Estimated by a model fitted to DFT

Q: What does surrogate r2SCAN+rVV10 give for a film of tetragonal Y$_2$BiO$_2$ (001) on fluorite-type mercuric fluoride (100) (remark: this method failed a lab check: work of separation)?
A: The separation work is 3.9 J/m².

Q: What does surrogate r2SCAN+rVV10 give for a film of hexagonal zirconium diboride (0001) on C40 tantalum digermanide (0001)?
A: The separation work is 4.4 J/m².

Task: estimate the surrogate r2SCAN+rVV10 result for a film of tetragonal pentavanadium trisilicide (100) on trigonal magnesium bromide (0001) (remark: this method failed a lab check: work of separation).
Answer: separation work 0.5 J/m²

Q: What does surrogate r2SCAN+rVV10 give for a film of fcc palladium (100) on tetragonal iron platinum (001)?
A: The separation work is 5.6 J/m².